Surrogate-model predictions

* h-boron nitride (P6_3/mmc), B_N–Cr_i complex: ML-predicted hybrid DFT (HSE06) Eb (> 0 is attractive) for B_N′ + Cr_i^× → (B_N-Cr_i)′ 3.5 eV
* InGaZnO4 (P2/m), S migration by the interstitial mechanism, ordered crystalline, charge -2: ML-DFT (r2SCAN) migration barrier 1.26 eV
* beta-Ga2O3 (C2/m), La on Ga's site next to N on O's site: ML-hybrid DFT (HSE06) Eb (> 0 is attractive) for La_Ga^× + N_O^•• → (La_Ga-N_O)^•• -0.07 eV
* C (Fd-3m), Be on C's site next to Cu on C's site: ML-predicted hybrid DFT (HSE06) Eb (> 0 is attractive) for Be_C′ + Cu_C^× → (Be_C-Cu_C)′ 4.08 eV
* monoclinic HfO2 (P21/c), Sc on Hf's site next to interstitial Ni: surrogate hybrid DFT (HSE06) Eb (> 0 is attractive) for Fermi energy at the conduction band edge -0.07 eV
* θ-alumina (C2/m), vacancy-mediated tungsten diffusion on the aluminum sublattice, q=0: surrogate DFT (r2SCAN) migration barrier 3.29 eV
* bixbyite indium oxide, Be_In–N_i complex: ML-estimated hybrid DFT (HSE06) Eb (> 0 is attractive) for Be_In′ + N_i^•• → (Be_In-N_i)^• 2.26 eV
* tetragonal strontium titanate (I4/mcm), Fe_Ti–I_O complex: ML-predicted hybrid DFT (HSE06) Eb (> 0 is attractive) for Fermi level at the host's own trapped hole's level 0.34 eV
* α-tin monoxide (P4/nmm), N_O–Li_i complex: ML-predicted hybrid DFT (HSE06) Eb (> 0 is attractive) for neutral pair from neutral constituents 1.06 eV
* 4H-SiC (P63mc), Pt on C's site next to vanadium (V, which isn't a vacancy) on Si's site: ML-estimated hybrid DFT (HSE06) (remark: shallow levels aren't counted) (2+/+) thermodynamic transition level above the valence band edge 0.5 eV
* wurtzite GaN (P63mc), Ca on Ga's site next to La on Ga's site: surrogate hybrid DFT (HSE06) Eb (> 0 is attractive) for neutral pair from neutral constituents 0.22 eV
* 2H-molybdenum disulfide (P6_3/mmc), Ti_Mo–Zr_Mo complex: ML-estimated hybrid DFT (HSE06) Eb (> 0 is attractive) for Ti_Mo′ + Zr_Mo′′ → (Ti_Mo-Zr_Mo)′′′ -0.74 eV
* quartz-type germanium dioxide, La_Ge–Nb_Ge complex: ML-hybrid DFT (HSE06) Eb (> 0 is attractive) for neutral pair from neutral constituents 3.8 eV
* CaF2 (Fm-3m), Mn on Ca's site next to interstitial vanadium (V, which isn't a vacancy): estimated hybrid DFT (HSE06) (remark: shallow levels aren't counted) (0/−) thermodynamic transition level above the valence band edge 8 eV
* α-quartz silica, Mg_Si–Va_Si complex: ML-estimated hybrid DFT (HSE06) Eb (> 0 is attractive) for Mg_Si^× + Va_Si^× → (Mg_Si-Va_Si)^× 3.58 eV
* wurtzite beryllium oxide (P6_3mc), migration of the palladium interstitial, q=+2: surrogate DFT (r2SCAN) migration barrier 1.34 eV